Surrogate-model predictions

Calculations on Fm-3m Pt(110) on Pnma IrGe(001) with surrogate r²SCAN+rVV10 yield a work of separation of 3.45 J/m².

Calculations on Fd-3m LaRu2(100) on Fm-3m NaH(100) with surrogate r²SCAN+rVV10 (remark: this method failed a lab check: work of separation) yield a work of separation of 1.12 J/m².

Calculations on an antifluorite Ir2P(111)/rhombohedral GeTe(11-20) junction with surrogate r²SCAN+rVV10 (remark: this method failed a lab check: work of separation) yield a work of separation of 1.99 J/m².

With surrogate r²SCAN+rVV10, we obtain for a cubic LaPt2(110)/cubic C(110) junction (remark: this method failed a lab check: work of separation) a work of separation of 3.44 J/m².

Calculations on an orthorhombic PdGe(101)/cubic Na2Se(111) junction with surrogate r²SCAN+rVV10 (remark: this method failed a lab check: work of separation) yield a work of separation of 0.52 J/m².

With surrogate r²SCAN+rVV10, we obtain for an antiperovskite Sr3BiN(110)/orthorhombic OsAs2(010) junction a work of separation of 0.99 J/m².

With surrogate r²SCAN+rVV10, we obtain for a cubic YMg(111)/tetragonal MoSi2(001) junction a work of separation of 2.84 J/m².

With surrogate r²SCAN+rVV10, we obtain for an AlB2-type YSi2(10-11)/tetragonal TiGa3(001) junction a work of separation of 2.42 J/m².

Calculations on Pm-3m YMg(111) on I4/mcm Zr2Ni(110) with surrogate r²SCAN+rVV10 yield a work of separation of 3.17 J/m².

Calculations on P63/mmc Ru(10-11) on P63/mmc BN(0001) with surrogate r²SCAN+rVV10 (remark: this method failed a lab check: work of separation) yield a work of separation of 0.55 J/m².

Calculations on I4/mcm Mo2B(001) on Fm-3m Ba2MgWO6(100) with surrogate r²SCAN+rVV10 (remark: this method failed a lab check: work of separation) yield a work of separation of 3.32 J/m².

With surrogate r²SCAN+rVV10, we obtain for Pt3Sn(111) on LiTaO3(11−20) (remark: this method failed a lab check: a work of adhesion's change between two substrates) a work of separation of 1.1 J/m².